crystal	symmetry	functional	hole mass [m_e]
TlMgInCl6	P312	ML-r²SCAN+rVV10	1.18
YScO3	R3c	ML-DFT (r2SCAN)	3.4
Tl2MnN5·H2O	Cmcm	ML-r²SCAN+U+rVV10	1.31
CaAgNiF6	C2/c	ML-r²SCAN+U+rVV10	3.9
Se9H9ClO2S	P-1	ML-r²SCAN+rVV10	3.6
Ca3P2S8	P21/c	ML-r²SCAN+rVV10	1.49
ordered CuVSe0.5S1.5	P3m1	ML-DFT (r2SCAN)	2.14
AgGaAl4S8	P-42m	ML-DFT (r2SCAN)	1.95
Fe2MnMoO6	C2/c	ML-r²SCAN+U	5.9
K3GeO3(BrH2)	P6_3/mcm	ML-DFT (r2SCAN)	8.1
NaPb2TlBr6	R3	ML-r²SCAN+rVV10	1.01
CsScP2Se2S5	C2	ML-r²SCAN+rVV10	1.77